Machine-learning estimates, not calculations

surrogate r2SCAN+rVV10 predicts that hexagonal GaN(0001)A on a ZnO(0001)B substrate has a separation work of 4.18 J/m^2.

surrogate r2SCAN+rVV10 gives Fm-3m Ir2P(111) on I41/amd ZrSiO4(100) (remark: this method failed a lab check: work of separation) a separation work of 0.92 J/m^2.

surrogate r2SCAN+rVV10 predicts that I41/amd NbBO4(110) on R-3m RbLuS2(10-14) has a separation work of 0.36 J/m^2.

surrogate r2SCAN+rVV10 gives Fm-3m PbF2(111) on P21/c XeF3(10-1) a separation work of 0.26 J/m^2.

surrogate r2SCAN+rVV10 gives Cu2ZnSnS4(001) on a Sr3Ti2O7(001) substrate a separation work of 1.11 J/m^2.

surrogate r2SCAN+rVV10 predicts that Mg(0001) on a Cu2ZnGeSe4(101) substrate (remark: this method failed a lab check: work of separation) has a separation work of 1.39 J/m^2.

surrogate r2SCAN+rVV10 gives FeAl3Si2(001) on a NbRh3(100) substrate a separation work of 5.21 J/m^2.

surrogate r2SCAN+rVV10 predicts that the Si2N2O(010)/Os(0001) interface (remark: this method failed its lab check) has an ideal work of separation (W_sep) of 2.51 J/m^2.

surrogate r2SCAN+rVV10 gives Pd(110) on a TlInSe2(100) substrate (remark: this method failed a lab check: work of separation) a separation work of 1.88 J/m^2.

surrogate r2SCAN+rVV10 predicts that orthorhombic SrZrO3(101) on a SrS(100) substrate has a separation work of 1.69 J/m^2.

surrogate r2SCAN+rVV10 predicts that ScPtSb(110) on a BaHCl(001) substrate has a separation work of 0.58 J/m^2.

surrogate r2SCAN+rVV10 predicts that Ir3Si(001) on a Nb3Pt(110) substrate has a separation work of 5.8 J/m^2.

surrogate r2SCAN+rVV10 gives Os(0001) on NiSi(210) (MnP structure) (remark: this method has passed no lab check, and failed one on pairs that react) an ideal work of separation (W_sep) of 4.11 J/m^2.

surrogate r2SCAN+rVV10 gives Ag(110) on a Lu2Sn2O7(110) substrate (remark: this method failed a lab check: work of separation) a separation work of 0.91 J/m^2.

surrogate r2SCAN+rVV10 predicts that TiSe2(0001) on a FeSn(20-21) substrate has a separation work of 0.81 J/m^2.

surrogate r2SCAN+rVV10 gives In(110) on a HfC(100) substrate a separation work of 1.58 J/m^2.

surrogate r2SCAN+rVV10 gives PmPo(100) on a ScB2(0001) substrate a separation work of 2.17 J/m^2.

surrogate r2SCAN+rVV10 predicts that MgAg(110) on a Ti6Ge5(010) substrate has a separation work of 1.93 J/m^2.

surrogate r2SCAN+rVV10 gives NiSi2(110) on a BaHfN2(001) substrate (remark: this method failed a lab check: work of separation) a separation work of 0.9 J/m^2.